Compound  Method  Remark  Hole barrier from the first layer into the second [eV]
junction between CdSe and CdTe0.3125Se0.6875 on a (110) MgSe0.1875Te0.8125 substrate  ML-HSE06 with spin–orbit coupling  this method failed a lab check  -0.25
junction between Al0.25In0.75P and In0.25Al0.6875Ga0.0625As0.875P0.125 on a (110) GaAs substrate  ML-HSE06 with spin–orbit coupling  this method failed a lab check  -0.17
junction between In0.1875Al0.5Ga0.3125As and GaAs on a (001) AlAs0.5625P0.4375 substrate  ML-HSE06 with spin–orbit coupling  this method failed a lab check  -0.21
junction between Si0.78125Ge0.15625Sn0.0625 and Ga0.8125Al0.1875As on a (110) Ge substrate  ML-HSE06 with spin–orbit coupling  this method failed a lab check  0.24
In0.8125Al0.1875As0.5625P0.4375/CdSe on Al0.75Ga0.25Sb(001)  ML-HSE06 with spin–orbit coupling  this method failed a lab check  0.66
junction between Ga0.875Al0.125Sb and AlSb0.8125As0.1875 on a (110) AlSb substrate  ML-HSE06 with spin–orbit coupling  this method failed a lab check  0.46
junction between Ge0.9375Si0.0625 and Ge0.375Si0.625 on a (001) Si0.78125Ge0.21875 substrate  ML-HSE06 with spin–orbit coupling  this method failed a lab check  0.60
junction between Hg0.0625Zn0.125Cd0.8125S0.5Se0.1875Te0.3125 and GaSb on a (001) In0.125Al0.875Sb substrate  ML-HSE06 with spin–orbit coupling  this method failed a lab check  -1.11
junction between Zn0.125Mg0.875Se0.875Te0.125 and MgTe0.25Se0.75 on a (001) InP substrate  ML-HSE06 with spin–orbit coupling  this method failed a lab check  -0.22
junction between AlP0.0625As0.9375 and ZnTe0.5625S0.4375 on a (001) GaAs substrate  ML-HSE06 with spin–orbit coupling  this method failed a lab check  -0.25
junction between GaAs and ZnSe0.625S0.375 on a (110) GaAs substrate  ML-HSE06 with spin–orbit coupling  this method failed a lab check  1.09
junction between InAs and In0.25Al0.5625Ga0.1875As0.5625Sb0.4375 on a (001) GaSb substrate  ML-HSE06 with spin–orbit coupling  this method failed a lab check  -0.15
junction between Ge0.5Sn0.5 and Ge on a (110) Ge substrate  ML-HSE06 with spin–orbit coupling  this method failed a lab check  0.43
junction between Si0.46875Ge0.5Sn0.03125 and Al0.875Ga0.125As0.8125P0.1875 on a (001) Al0.25Ga0.75P substrate  ML-HSE06 with spin–orbit coupling  this method failed a lab check  0.85
GaAs/Al0.625Ga0.375As0.6875P0.3125 on Ge(110)  ML-HSE06 with spin–orbit coupling  this method failed a lab check  0.47
junction between Al0.5Ga0.5As0.75P0.25 and In0.25Al0.75As0.9375P0.0625 on a (001) GaAs substrate  ML-HSE06 with spin–orbit coupling  this method failed a lab check  -0.01
junction between In0.375Al0.375Ga0.25P and Zn0.1875Mg0.8125S0.875Se0.125 on a (001) GaAs substrate  ML-HSE06 with spin–orbit coupling  this method failed a lab check  1.58
junction between GaSb and Al0.625In0.375Sb on a (001) In0.25Al0.75Sb substrate  ML-HSE06 with spin–orbit coupling  this method failed a lab check  0.35
junction between In0.1875Ga0.8125As0.625Sb0.375 and InP on a (001) InP substrate  ML-HSE06 with spin–orbit coupling  this method failed a lab check  0.80
junction between Cd0.5Mg0.5S0.6875Te0.3125 and In0.5Ga0.5As0.75P0.25 on a (001) InP substrate  ML-HSE06 with spin–orbit coupling  this method failed a lab check  -0.66
junction between Ga0.25In0.75As and Cd0.0625Zn0.9375Te on a (001) Al0.0625Ga0.9375Sb substrate  ML-HSE06 with spin–orbit coupling  this method failed a lab check  0.16
junction between In0.6875Al0.3125As0.5625Sb0.4375 and GaAs0.125P0.5Sb0.375 on a (001) GaSb substrate  ML-HSE06 with spin–orbit coupling  this method failed a lab check  -0.22
MgS0.0625Se0.9375/In0.25Al0.75As0.8125Sb0.1875 on InP(001)  ML-HSE06 with spin–orbit coupling  this method failed a lab check  -1.83
junction between Si0.71875Ge0.25Sn0.03125 and Si0.625Ge0.34375Sn0.03125 on a (001) Si0.875Sn0.125 substrate  ML-HSE06 with spin–orbit coupling  this method failed a lab check  -0.05
junction between Ge and ZnSe0.625S0.375 on a (001) GaAs substrate  ML-HSE06 with spin–orbit coupling  this method failed a lab check  1.62
junction between AlSb and AlSb0.875As0.125 on a (001) GaSb substrate  ML-HSE06 with spin–orbit coupling  this method failed a lab check  0.08
junction between ZnTe0.5S0.5 and Ga0.5In0.5As on a (001) InP substrate  ML-HSE06 with spin–orbit coupling  this method failed a lab check  -0.41
AlN/In0.25Al0.5Ga0.25N on Al0.0625Ga0.9375N(0001)  ML-HSE06 with spin–orbit coupling  this method failed a lab check  -0.51
junction between In0.25Al0.75N and Ga0.4375Al0.5625N on a (0001) GaN substrate  ML-HSE06 with spin–orbit coupling  this method failed a lab check  0.17
junction between Mg0.5Hg0.5S and In0.3125Ga0.6875As0.5P0.5 on a (001) GaAs substrate  ML-HSE06 with spin–orbit coupling  this method failed a lab check  -1.12
junction between Al0.125Ga0.875As0.625Sb0.375 and Mg0.625Hg0.375Se on a (001) In0.6875Al0.3125As substrate  ML-HSE06 with spin–orbit coupling  this method failed a lab check  1.30
junction between In0.4375Ga0.5625As0.9375Sb0.0625 and MgS on a (110) InP substrate  ML-HSE06 with spin–orbit coupling  this method failed a lab check  2.34